Surrogate-model predictions for possibly hypothetical materials (not calculations):

Compound & Space group & System & Theory & Result \\
\hline
(102)-oriented SbBO4 surface & I4_1/amd & - & ML-RPBE & ΔE_CO* (RPBE) -0.55 eV \\
(01-12)-oriented Ac3Pd2 surface & R-3c & - & ML-DFT-r2SCAN & adsorption energy E_ads of S at the r2SCAN level -3.45 eV \\
Ti3TaN & Pm & (20-1) surface & ML-RPBE & DFT-RPBE adsorption energy E_ads of H -1.14 eV \\
PdAl6Ge2 & P-62m & (11-21) surface & an ML model of the study of adsorption in HSE06+D4 (starting from r2SCAN's structures) & adsorption energy of sulfur from HSE06 with the D4 dispersion correction -1.97 eV \\
(110)-oriented MgZnMnSiO6 surface & Cmce & - & an ML model of the study of adsorption in HSE06+D4 (starting from r2SCAN's structures) & NH3 adsorption energy (HSE06+D4) -1.71 eV \\
(210)-oriented Pd4SnSb surface & P2_1/m & - & ML-RPBE & ΔE_CO* (RPBE) -1.01 eV \\
LiSn2Te4 & C2/m & (001) surface & ML-BEEF-vdW, on RPBE's structures & ΔE_OH* (BEEF-vdW) 0.41 eV \\
(001)-oriented Pd2GeP surface & Pmma & - & ML-RPBE & DFT-RPBE adsorption energy E_ads of C 3.71 eV \\
(100)-oriented RuAl surface & Pmma & - & an ML model of the study of adsorption in HSE06+D4 (starting from r2SCAN+rVV10's structures) & adsorption energy of sulfur from HSE06 with the D4 dispersion correction -2.40 eV \\
YMn2PN & Cmcm & (101) surface & ML-RPBE & DFT-RPBE adsorption energy E_ads of H -0.69 eV \\
(010)-oriented VN surface & Cmmm & - & an ML model of the study of adsorption in HSE06 (starting from r2SCAN's structures) & HSE06 adsorption energy of CO -0.61 eV \\
(301)-oriented CsRu2P2 surface & I4/mmm & - & ML-RPBE & DFT-RPBE adsorption energy E_ads of N 0.16 eV \\
(211)-oriented Zr5W3 surface & I4/mcm & - & an ML model of the study of adsorption in HSE06+D4 (starting from r2SCAN+rVV10's structures) & adsorption energy of oxygen from HSE06 with the D4 dispersion correction -3.40 eV \\
(10-11)-oriented W6BN2 surface & P-31m & - & ML-DFT-r2SCAN & adsorption energy E_ads of H at the r2SCAN level -0.98 eV \\
(10-12)-oriented BaUZrS6 surface & P-31c & - & an ML model of the study of adsorption in HSE06+D4 (starting from r2SCAN's structures) & adsorption energy of hydrogen from HSE06 with the D4 dispersion correction -0.36 eV \\
(31-1)-oriented ZnTiNb2O8 surface & C2/c & - & ML-DFT-r2SCAN & adsorption energy E_ads of F at the r2SCAN level 0.89 eV \\
(010)-oriented WRu6Al5 surface & Cmmm & - & an ML model of the study of adsorption in HSE06+D4 (starting from r2SCAN's structures) & adsorption energy of sulfur from HSE06 with the D4 dispersion correction -2.25 eV \\
Ta2VPd9 & P4/mmm & (100) surface & ML-RPBE & DFT-RPBE adsorption energy E_ads of N -0.88 eV \\
(110)-oriented Ni3Sc2 surface & Immm & - & ML-DFT-r2SCAN & adsorption energy E_ads of H at the r2SCAN level -0.94 eV \\
(010)-oriented ScAlB3 surface & Cmcm & - & an ML model of the study of adsorption in HSE06 (starting from r2SCAN's structures) & ΔE_H* (HSE06) -0.75 eV \\
(112)-oriented PrNi2Sb2 surface & P4/nmm & - & ML-RPBE & DFT-RPBE adsorption energy E_ads of H -0.33 eV \\
(111)-oriented CuSb2S4 surface & Fd-3m & - & ML-RPBE & DFT-RPBE adsorption energy E_ads of H -0.18 eV \\
(0001)-oriented BiLi2Se4 surface & R-3m & - & ML-DFT-r2SCAN & adsorption energy E_ads of H at the r2SCAN level -0.27 eV \\
KNaCaCuO2 & I-4m2 & (110) surface & ML-RPBE & DFT-RPBE adsorption energy E_ads of H -0.39 eV \\
(112)-oriented Zr6IrAu surface & I4/mmm & - & ML-RPBE & DFT-RPBE adsorption energy E_ads of H -0.97 eV \\
(100)-oriented AlTiNbO6 surface & Cmmm & - & ML-RPBE & DFT-RPBE adsorption energy E_ads of H -0.40 eV \\
AgCd2GaSe4 & I-42m & (114) surface & ML-DFT-r2SCAN & CO adsorption energy (r2SCAN) -0.34 eV \\
(001)-oriented Ag2CdPbS4 surface & I-42m & - & ML-RPBE & DFT-RPBE adsorption energy E_ads of O 2.19 eV \\
(0001)-oriented Sc4AgSnSi2 surface & P-6m2 & - & an ML model of the study of adsorption in HSE06+D4 (starting from r2SCAN's structures) & adsorption energy of oxygen from HSE06 with the D4 dispersion correction -2.83 eV \\
(10-1)-oriented CaNiSnN2 surface & Pm & - & an ML model of the study of adsorption in HSE06+D4 (starting from r2SCAN's structures) & adsorption energy of nitrogen from HSE06 with the D4 dispersion correction 0.90 eV \\
(105)-oriented NiB3 surface & I4/mmm & - & ML-DFT-r2SCAN & adsorption energy E_ads of H at the r2SCAN level -0.65 eV \\
(11-21)-oriented RbVMo2O8 surface & P-3m1 & - & ML-DFT-r2SCAN & adsorption energy E_ads of H at the r2SCAN level -0.16 eV \\